Machine-learning estimates, not calculations

{"formula": "Ir(111)/N-terminated ε-TaN-type TaN(11−21) stack", "xc": "ML-estimated r2SCAN+rVV10", "remark": "this method has passed no lab check, and failed one on pairs that react", "interfacial work of separation [J/m²]": 3.25}
{"formula": "Amm2 BaTiO3(010) on P31c Si3N4(10-10)", "xc": "ML-estimated r2SCAN+rVV10", "interfacial work of separation [J/m²]": 2.46}
{"formula": "rhombohedral B6As(10-11)/cubic Si(111)", "xc": "ML-estimated r2SCAN+rVV10", "interfacial work of separation [J/m²]": 2.48}
{"formula": "orthorhombic PtSi(101)/orthorhombic V6Si5(011)", "xc": "ML-estimated r2SCAN+rVV10", "interfacial work of separation [J/m²]": 3.33}
{"formula": "P-Ti3AlC(110)/tetragonal Co2B(110)", "xc": "ML-estimated r2SCAN+rVV10", "interfacial work of separation [J/m²]": 5.01}
{"formula": "CrSi2-type NbGe2(10-11)/trigonal Sb2Te(0001)", "xc": "ML-estimated r2SCAN+rVV10", "interfacial work of separation [J/m²]": 1.13}
{"formula": "tetragonal TiH2(101)/tetragonal CuAu(110)", "xc": "ML-estimated r2SCAN+rVV10", "interfacial work of separation [J/m²]": 2.15}
{"formula": "tetragonal PtS(101)/cuprite Cu2O(110)", "xc": "ML-estimated r2SCAN+rVV10", "interfacial work of separation [J/m²]": 1.41}
{"formula": "Im-3m Cr(111) on Fm-3m Mg2Sn(111)", "xc": "ML-estimated r2SCAN+rVV10", "remark": "this method failed a lab check: work of separation", "interfacial work of separation [J/m²]": 1.89}
{"formula": "pyrite CuS2(100)/half-Heusler NbFeSb(110)", "xc": "ML-estimated r2SCAN+rVV10", "remark": "this method failed a lab check: work of separation", "interfacial work of separation [J/m²]": 2.16}
{"formula": "I4/mcm Mo5Si3(110) on C2/m Nb6C5(11-1)", "xc": "ML-estimated r2SCAN+rVV10", "interfacial work of separation [J/m²]": 3.54}
{"formula": "hexagonal Re(0001)/1T-PtTe2(0001)", "xc": "ML-estimated r2SCAN+rVV10", "interfacial work of separation [J/m²]": 1.83}
{"formula": "body-centered cubic V(100)/half-Heusler ZrCoBi(110)", "xc": "ML-estimated r2SCAN+rVV10", "remark": "this method failed a lab check: work of separation", "interfacial work of separation [J/m²]": 3}
{"formula": "hexagonal TaS2(0001)/orthorhombic Cr3C2(100)", "xc": "ML-estimated r2SCAN+rVV10", "interfacial work of separation [J/m²]": 2.59}
{"formula": "MgCu2-type ScNi2(110)/hexagonal Zr(0001)", "xc": "ML-estimated r2SCAN+rVV10", "interfacial work of separation [J/m²]": 4.22}
{"formula": "Pnma ZrPtGe(001) on P6/mmm YSi2(11-20)", "xc": "ML-estimated r2SCAN+rVV10", "interfacial work of separation [J/m²]": 2.8}
{"formula": "Al(111)/polar orthorhombic hafnia-type HfO2(210) stack", "xc": "ML-estimated r2SCAN+rVV10", "remark": "this method failed a lab check: a work of adhesion's change between two substrates", "interfacial work of separation [J/m²]": 1.27}
{"formula": "hexagonal Ru7B3(0001)/cubic Ir(111)", "xc": "ML-estimated r2SCAN+rVV10", "interfacial work of separation [J/m²]": 5.18}
{"formula": "trigonal Sb2Te(0001)/rhombohedral Ca2AsI(0001)", "xc": "ML-estimated r2SCAN+rVV10", "remark": "this method failed a lab check: work of separation", "interfacial work of separation [J/m²]": 0.18}
{"formula": "Imma Ca3GeO(121) on Fm-3m K2PdCl6(110)", "xc": "ML-estimated r2SCAN+rVV10", "interfacial work of separation [J/m²]": 2.02}
{"formula": "trigonal ZrTe2(0001)/inverse perovskite Ti3AlN(110)", "xc": "ML-estimated r2SCAN+rVV10", "interfacial work of separation [J/m²]": 2.1}
{"formula": "I4/mcm Pt3Ge(112) on P-3m1 BaMg2Sb2(10-11)", "xc": "ML-estimated r2SCAN+rVV10", "remark": "this method failed a lab check: work of separation", "interfacial work of separation [J/m²]": 1.88}
{"formula": "cubic SrTiO3(110)/orthorhombic Ag2SO4(001)", "xc": "ML-estimated r2SCAN+rVV10", "interfacial work of separation [J/m²]": 1.07}
{"formula": "γ-Ni(110)/D0a Cu3Al(001)", "xc": "ML-estimated r2SCAN+rVV10", "interfacial work of separation [J/m²]": 3.96}
{"formula": "cubic SiC2N4(100)/cubic Rb2S(111)", "xc": "ML-estimated r2SCAN+rVV10", "interfacial work of separation [J/m²]": 0.62}
{"formula": "CoAl(110)/V2C(110) stack", "xc": "ML-estimated r2SCAN+rVV10", "remark": "this method has passed no lab check, and failed one on pairs that react", "interfacial work of separation [J/m²]": 3.97}
{"formula": "AgMg(110)/MgWO4(−111) stack", "xc": "ML-estimated r2SCAN+rVV10", "remark": "this method failed a lab check: a work of adhesion's change between two substrates", "interfacial work of separation [J/m²]": 0.89}
{"formula": "Pb(001)/MoSi-terminated Mo3Si(001) stack", "xc": "ML-estimated r2SCAN+rVV10", "remark": "this method has passed no lab check, and failed one on pairs that react", "interfacial work of separation [J/m²]": 1.74}
{"formula": "Ir(001)/NaTaO3(001) stack", "xc": "ML-estimated r2SCAN+rVV10", "remark": "this method failed a lab check: a work of adhesion's change between two substrates", "interfacial work of separation [J/m²]": 1.44}
{"formula": "tetragonal TiAl3(101)/tetragonal WSi2(110)", "xc": "ML-estimated r2SCAN+rVV10", "interfacial work of separation [J/m²]": 3.71}
{"formula": "hexagonal MgB2(0001)/cubic TaC(100)", "xc": "ML-estimated r2SCAN+rVV10", "interfacial work of separation [J/m²]": 3.12}
{"formula": "hexagonal Tc(0001)/cubic LaSe(100)", "xc": "ML-estimated r2SCAN+rVV10", "interfacial work of separation [J/m²]": 2.06}